Approximate values from a learned model for possibly hypothetical materials

ML-DFT (r2SCAN) gives La3AgZn2 (P4/mmm) a reflectivity at the dip of 56 %.